Surrogate-model predictions

Formula  Space group  Case  Method  Remark  Result
zinc-blende ZnS  #216  C$_{Zn}$-Ta$_{Zn}$ pair  surrogate HSE06  -  binding energy E$_b$ (positive = bound) for C$_{Zn}^{×}$ + Ta$_{Zn}^{•}$ → (C$_{Zn}$-Ta$_{Zn}$)$^{•}$ 0.53 eV
c-boron nitride  -  O$_{N}$-Cr$_{i}$ pair  ML-estimated HSE06  -  binding energy E$_b$ (positive = bound) for neutral defects 2.35 eV
wurtzite gallium nitride  #186  Y$_{Ga}$-F$_{i}$ pair  ML-estimated HSE06  -  binding energy E$_b$ (positive = bound) for E$_F$ at the CBM 0.76 eV
rutile titanium dioxide  -  C$_{Ti}$-Mg$_{Ti}$ pair  surrogate HSE06  -  binding energy E$_b$ (positive = bound) for C$_{Ti}^{×}$ + Mg$_{Ti}$′′ → (C$_{Ti}$-Mg$_{Ti}$)′′ 0.31 eV
w-aluminum nitride  -  Sn$_{Al}$-Te$_{N}$ pair  ML-estimated HSE06  shallow levels aren't counted  transition level ε(0/+2) measured down from the CBM 2.04 eV
zinc-blende cadmium telluride  #216  Ag$_{Cd}$-As$_{Cd}$ pair  ML-estimated HSE06  -  binding energy E$_b$ (positive = bound) for Ag$_{Cd}$′ + As$_{Cd}$′ → (Ag$_{Cd}$-As$_{Cd}$)′′ -0.18 eV
fluorite-type calcium fluoride  -  Sb diffusing interstitially, 1- charge state  ML-HSE06  -  migration barrier 0.79 eV
diamond cubic silicon  -  V$_{Si}$-Cu$_{i}$ pair  estimated HSE06  -  binding energy E$_b$ (positive = bound) for neutral defects 2.01 eV
2H-tungsten diselenide  #194  S$_{Se}$-Fe$_{i}$ pair  surrogate HSE06  -  binding energy E$_b$ (positive = bound) for S$_{Se}^{×}$ + Fe$_{i}^{•}$ → (S$_{Se}$-Fe$_{i}$)$^{•}$ 0.02 eV
monoclinic zirconium dioxide  #14  Hf$_{Zr}$-O$_{Zr}$ pair  ML-estimated HSE06  -  binding energy E$_b$ (positive = bound) for Hf$_{Zr}^{×}$ + O$_{Zr}$′′ → (Hf$_{Zr}$-O$_{Zr}$)′′ 0.17 eV
zircon-type hafnium silicate  -  Fe$_{Si}$-Te$_{O}$ pair  surrogate HSE06  -  binding energy E$_b$ (positive = bound) for Fe$_{Si}$′ + Te$_{O}^{•}$ → (Fe$_{Si}$-Te$_{O}$)$^{×}$ 2.06 eV
rhombohedral yttrium oxyfluoride  -  N diffusing interstitially, 1+ charge state  ML-HSE06  -  migration barrier 1.68 eV
cubic zinc telluride (ZnTe)  #216  Si$_{Te}$-V$_{Te}$ pair  ML-HSE06  -  binding energy E$_b$ (positive = bound) for E$_F$ at the VBM 0.32 eV
rock-salt magnesium oxide  -  P$_{Mg}$-K$_{i}$ pair  surrogate HSE06  shallow levels aren't counted  transition level ε(-2/-1) measured from the VBM 6.27 eV
β-gallium(III) oxide  #12  Ge$_{Ga}$-Cu$_{i}$ pair  estimated HSE06  -  binding energy E$_b$ (positive = bound) for Ge$_{Ga}^{•}$ + Cu$_{i}^{••}$ → (Ge$_{Ga}$-Cu$_{i}$)$^{•••}$ -0.79 eV
cubic indium phosphide  #216  C$_{P}$-Li$_{In}$ pair  surrogate HSE06  shallow levels aren't counted  transition level ε(+1/+3) measured from the VBM 0.06 eV
quartz (silica)  #154  Al$_{Si}$-Be$_{Si}$ pair  estimated HSE06  shallow levels aren't counted  transition level ε(0/+1) measured from the VBM 0.42 eV
TaN  P-6m2  Bi migration by the vacancy mechanism, WC-type, on Ta's site, paired with a vacancy of Ta  estimated r2SCAN  -  migration barrier 3.97 eV
diamond-cubic germanium  #227  Pt$_{Ge}$-Li$_{i}$ pair  ML-predicted HSE06  -  binding energy E$_b$ (positive = bound) for Pt$_{Ge}$′′ + Li$_{i}^{•}$ → (Pt$_{Ge}$-Li$_{i}$)′ 0.78 eV
tetragonal rutile tin dioxide  -  S$_{O}$-Ni$_{i}$ pair  estimated HSE06  shallow levels aren't counted  transition level ε(+6/+8) measured from the VBM 0.12 eV
4H-silicon carbide  #186  B$_{C}$-Cl$_{Si}$ pair  surrogate HSE06  -  binding energy E$_b$ (positive = bound) for B$_{C}$′ + Cl$_{Si}^{•••}$ → (B$_{C}$-Cl$_{Si}$)$^{••}$ 2.93 eV
hexagonal La2O3  P-3m1  Mg on La's site next to Se on O's site  surrogate HSE06  -  binding energy E$_b$ (positive = bound) for Mg$_{La}$′ + Se$_{O}^{••}$ → (Mg$_{La}$-Se$_{O}$)$^{•}$ 1.39 eV
cubic carbon (C)  #227  N$_{C}$-O$_{C}$ pair  ML-estimated HSE06  shallow levels aren't counted  transition level ε(0/+1) measured down from the CBM 3.09 eV
bixbyite In2O3  Ia-3  As on O's site next to P on O's site  surrogate HSE06  shallow levels aren't counted  transition level ε(+4/+8) measured from the VBM 0.38 eV